The following values are all machine-learning estimates of the named functional's results, rather than calculations or measurements. Some random noise has been added.

Within the ML-estimated r2SCAN+rVV10 approximation, the work of separation (relaxed separated slabs minus the joined interface, per unit area, with the impurity on its preferred side) for Ir(111) on Al-terminated Ti3AlC2(0001) (312 MAX type) with 7.0e14 atoms/cm² of hydrogen between them (remark: this method has passed no lab check, and failed one on pairs that react) takes the value 3.60 J/m2.
ML-estimated DFT-r2SCAN relaxed separation energy per unit area for Cu(001) on ZrC(110) (rock salt type) with a sheet density of 3.8e14 chlorine atoms per cm² trapped beneath the film (remark: not checked against measurements): 1.5 J/m2.
We consider the niobium interstitial sitting between the Ag film and the Si(110) surface (remark: an idealized interface), for which the ML-estimated DFT-r2SCAN interface segregation energy (referenced to the dopant inside the semiconductor, negative if the best interface site attracts it) is about -2.0 eV.
The relaxed work of separation that ML-estimated r2SCAN+rVV10 assigns to the interface between Au(111) and TaSi2(11-21) (C40 type) containing an amount of boron equivalent to 0.94 ML (remark: this method has passed no lab check, and failed one on pairs that react) is 1.6 J/m2.
Applied to antimony substituting for Si at the interface between NiAl (CsCl type) and Si(110) (remark: an idealized interface), ML-estimated DFT-r2SCAN gives the interfacial segregation energy (energy at the preferred interface site, taking the semiconductor interior as zero) as -1.07 eV.
In the ML-estimated DFT-HSE06 description of a pair made of a substitutional Mo atom and a substitutional Mo atom in Ge, the association energy (neutral pair from neutral constituents, positive if bound) is about 1.72 eV.
For the V_{Se}-As_{Zn} complex in zinc blende ZnSe (F4̄3m, cubic), the binding energy (positive if they attract) (between neutral defects) expected from ML-estimated DFT-HSE06 is about 2.9 eV.
When a layer of Nb(110) on a substrate of LaOCl(001) (matlockite type) with 5.9 atoms/nm² of carbon sandwiched between them (remark: this method failed a lab check: a work of adhesion's change between two substrates) is treated with ML-estimated r2SCAN+rVV10, the impurity-modified work of separation is about 0.5 J/m2.
ML-estimated DFT-HSE06 predicts the E_bind for neutral defects (energy cost of separating the pair) for the complex formed by sulfur at the tellurium position and silicon at the tellurium position in zinc telluride to be 0.13 eV.
